monoclinic Cr5CsS8 in C2/m by ML-r²SCAN -> hole mass 2.41 m₀
trigonal Ca2GeBr6 in P-31m by ML-r²SCAN+rVV10 -> hole mass 1.59 m₀
triclinic C14H20O6 in P-1 by ML-r²SCAN+rVV10 -> hole mass 7.8 m₀
orthorhombic C14H12ScN5O8 in Aea2 by ML-r²SCAN+rVV10 -> hole mass 7.5 m₀
triclinic MoTlBr6 in P-1 by ML-r²SCAN+U+rVV10 -> hole mass 2.20 m₀
trigonal U2HgI6 in P-31m by ML-r²SCAN+rVV10 -> hole mass 12.1 m₀
Ba4SrMn4Ge3Te12 in Pnma by ML-r²SCAN+rVV10 -> hole mass 1.28 m₀
Cu2Ti2O5 in P-1 by ML-r²SCAN -> hole mass 6.6 m₀
monoclinic Sb4Te5S in Cm by ML-r²SCAN+rVV10 -> hole mass 0.170 m₀
triclinic Pd2NiCo7Mn4O24 in P-1 by ML-r²SCAN+U -> hole mass 5.3 m₀
tetragonal SnCdCs2Te4 in I-4 by ML-r²SCAN+rVV10 -> hole mass 0.78 m₀
monoclinic Ti5La4Si4O22 in C2/m by ML-r²SCAN+U -> hole mass 8.3 m₀